Values estimated by a neural network.

We ran ML-r²SCAN on ScMgN2 (scandium magnesium nitride) (P4/nmm) and found that its E-modulus is 211 GPa.
We ran ML-r²SCAN on Rb3B6H12O4Br (P63mc) and found that its highest longitudinal-optic (LO) polar mode frequency is 2869 cm^-1.